Al2Ge4S6SeSr3 (space group P-1) was studied in ML-r2SCAN+rVV10, where its compression modulus equals 48 GPa.
The (110) surface of KPbSmO4 (space group P4122) was studied in ML-r²SCAN (remark: 4f levels left out), where its VBM depth below vacuum equals 4.8 eV.
the junction between In0.3125Ga0.6875As0.375P0.625 and In0.3125Ga0.6875P0.875Sb0.125, pseudomorphic on Ge(110) was studied in ML-HSE06+SOC (remark: this method failed a lab check), where its conduction-band edge of In0.3125Ga0.6875P0.875Sb0.125 above that of In0.3125Ga0.6875As0.375P0.625 equals 0.1 eV.
A dilute Ta solute in Au (space group Fm-3m) was studied in ML-r²SCAN, where its enthalpy of solution from the pure element equals 0.4 eV.
a Mg(0001)/rutile-structured TiO2(100) stack was studied in ML-r2SCAN+rVV10 (remark: this method failed a lab check), where its work of interfacial separation per unit area equals 1.3 J/m².
non-crystalline Fe-B-Y (21 at.% B and 12 at.% Y, balance Fe) was studied in ML-r²SCAN (remark: a learned potential made the glass), where its energy of formation from the elements equals 0.0 eV per atom.
The (20-23) surface of Sr9Y2Sn3Ge6Pt (space group P63mc) was studied in ML-r²SCAN, where its vacuum work function equals 2.9 eV.
Se-As-Te-Ge glass (31 at.% As, 25 at.% Te and 4 at.% Ge, balance Se) was studied in ML-r2SCAN+rVV10 (remark: a learned potential made the glass), where its E equals 16 GPa.
Within ML-r2SCAN+rVV10, Mn2Au2O (space group C2/m) is found to have an estimated band gap E_g of 0.0 eV.
the junction between BaSnO3 and BaHf0.5Ti0.5O3, pseudomorphic on PbHfO3(001) was studied in an ML model of a dielectric-dependent hybrid+SOC (remark: this method failed a lab check), where its valence-band edge of BaSnO3 above that of BaHf0.5Ti0.5O3 equals -0.4 eV.
Within ML-r2SCAN+rVV10 with HSE06 band edges, monolayer MoS2 on Zn(10-10) (remark: this method failed a lab check) is found to have a φ_Bn of 0.5 eV.
The (011) surface of CaMgSiO4 (space group Pnma) was studied in ML-r²SCAN, where its VBM depth below vacuum equals 4.9 eV.
Within ML-r2SCAN with hybrid band edges, amorphous Ti0.7Ge0.3O2 on Ge (remark: a learned potential made the glass; this method failed a lab check) is found to have a conduction-band offset ΔE_c (Ti0.7Ge0.3O2 minus Ge) of 1.5 eV.
AsInTeZn (space group R3m) was studied in ML-r2SCANh, where its high-frequency dielectric constant ε_∞ equals 9.
Within ML-r²SCAN, H8LaMg3(100) surface (space group Pm-3m) is found to have a surface energy γ of 0.5 J/m².
Within ML-r²SCAN, Fe2Pd3(0001) surface (space group R-3m) is found to have a ΔE_S* (r2SCAN) of -1.0 eV.
The Ti_Ta defect in LuTaO4 (lutetium tantalate) (space group I41/a) was studied in ML-r2SCAN with HSE06 band edges (remark: further charges may be stable), where its (+1/0) thermodynamic transition level above the valence band edge equals 0.9 eV.
amorphous Ta84Co16 oxide was studied in ML-r2SCAN+rVV10 (remark: a learned potential made the glass), where its energy of formation from the elements equals -2.9 eV per atom.
The Ir_Te defect in ordered ZnTe0.25S0.75 (space group P-43m) was studied in ML-HSE (remark: further charges may be stable), where its (+1/0) thermodynamic transition level above the valence band edge equals 0.2 eV.
Within ML-r2SCAN+rVV10, Bi2InK3S6 (space group R-3m) is found to have an average lattice thermal conductivity κ_L at 300 K without isotope scattering (Boltzmann transport equation, r2SCAN) of 1.6 W/(m·K).
S_i migration in La4PS2Sn (space group P2/m) (path: the easiest) was studied in ML-r2SCAN on a learned potential's paths, where its barrier height for migration equals 1.0 eV.
Within ML-HSE, La3BC3 (space group P4/mmm) is found to have an estimated band gap E_g of 0.0 eV.
the CoGa–GaP(110) interface was studied in ML-r²SCAN, where its specific interface energy γ_i equals 1.0 J/m².
Within ML-r²SCAN, K2Zn5(OH)4F8·2H2O (space group Pc) is found to have a hole effective mass m_p* of 6 m0.
Within ML-r2SCANh, NaGe2As3 (space group Cmc21) is found to have an estimated band gap E_g of 1.2 eV.
Within ML-DD-RSH-CAM, the Mg_Al defect in ZnAl2Se4 (zinc aluminum selenide) (space group C2/m) (remark: further charges may be stable) is found to have a (0/-1) thermodynamic transition level above the valence band edge of 0.1 eV.
Ag6F38Sb2Ti3V2 (space group P31m) was studied in ML-r²SCAN, where its static ε_r equals 8.
MoNaO5Sb(001) surface (space group P21/c) (from the bulk band edges) was studied in ML-HSE, where its VBM depth below vacuum equals 7.9 eV.
O on Cl's site in I3Cl (space group Cmc21) was studied in ML-HSE (remark: further charges may be stable), where its (0/-1) thermodynamic transition level above the valence band edge equals 0.9 eV.
Within ML-r²SCAN, AgPt3Y4 (space group Pm) is found to have a heat of formation of -1.1 eV per atom.
Within ML-HSE, Ga2La15Sb20Sc3 (space group Pmc21) is found to have an estimated band gap E_g of 0.0 eV.
amorphous Si93B7 oxide was studied in ML-r2SCAN+rVV10 (remark: a learned potential made the glass), where its energy of formation from the elements equals -2.9 eV per atom.